# Learned estimates of DFT results (not simulated directly)

1. Ca2FeScO5 [Pmc2_1, #26]: ML-r²SCAN+U hole mass 2.48 m_e
2. AgNbO3/CaZrO3 heterojunction, coherently strained to (001)-oriented BaSn0.25Ge0.75O3: an ML model of a dielectric-dependent hybrid + spin-orbit coupling (remark: this method failed a lab check) electron barrier from the first layer into the second 2.68 eV
3. Sr3Co3N5 [P-1, #2]: ML-hybrid DFT (HSE06) estimated band gap 1.25 eV
4. Y3TaO7 [Cmcm], Y migration by the vacancy mechanism, charge: 3, path: the easiest: ML-r²SCAN on a learned potential's paths migration barrier 2.43 eV
5. KSi2P3 [C2/c, #15], Ga replacing Si: an ML model of the study of a defect (r²SCAN, against HSE06's band edges) (remark: further charges may be stable) defect's formation energy in mid-gap, under the growth that favours it 0.55 eV
6. Sr3Cu3Sc3InO12 [I222, #23]: ML-r²SCAN+U energy of formation -2.67 eV/atom
7. Fd-3m C (100) on P4/nmm SrTiN2 (001): ML-r²SCAN+rVV10 with HSE06 band edges valence offset (film less substrate) -0.88 eV
8. Sc4RhPd2Zn [R-3m]: ML-DFT (r2SCAN) shear modulus 42.3 GPa